Values estimated by a neural network for real and hypothetical materials (not first-principles results):

Calculations on the a-Al2O3/largely disordered Y3Ti interface with ML-r²SCAN (remark: a learned potential made the glass) yield a unrelaxed work of separation of 4.51 J/m².
Calculations on the a-SiO2/Cr3Ir interface with ML-r²SCAN (remark: a learned potential made the glass) yield a unrelaxed work of separation of 1.39 J/m².
Calculations on the a-HfSiO4/Fe3Ta interface, interfacial oxygen 7 nm⁻² with ML-r²SCAN (remark: a learned potential made the glass) yield a unrelaxed work of separation of 1.61 J/m².
Calculations on the a-HfO2/La3V interface, interfacial oxygen 7 nm⁻² with ML-r²SCAN (remark: a learned potential made the glass) yield a unrelaxed work of separation of 3.29 J/m².
With ML-r²SCAN, we obtain for largely disordered La3Re on amorphous ZrO2 (remark: a learned potential made the glass) a unrelaxed work of separation of 4.18 J/m².
Calculations on the a-SiO2/VY interface with ML-r²SCAN (remark: a learned potential made the glass) yield a unrelaxed work of separation of 3.04 J/m².
With ML-r²SCAN, we obtain for the a-HfO2/crystalline IrZn interface (remark: a learned potential made the glass) a unrelaxed work of separation of 1.51 J/m².
Calculations on the a-Al2O3/crystalline CdW interface with ML-r²SCAN (remark: a learned potential made the glass) yield a unrelaxed work of separation of 1.59 J/m².
Calculations on ZnY on amorphous Al2O3 with ML-r²SCAN (remark: a learned potential made the glass) yield a unrelaxed work of separation of 3.14 J/m².
With ML-r²SCAN, we obtain for the a-ZrO2/largely disordered Al3Lu interface, interfacial oxygen 7 nm⁻² (remark: a learned potential made the glass) a unrelaxed work of separation of 3.63 J/m².
With ML-r²SCAN, we obtain for the a-HfO2/largely disordered La3Pt interface, interfacial oxygen 2 nm⁻² (remark: a learned potential made the glass) a unrelaxed work of separation of 3.84 J/m².
With ML-r²SCAN, we obtain for the a-SiO2/IrV interface (remark: a learned potential made the glass) a unrelaxed work of separation of 1.58 J/m².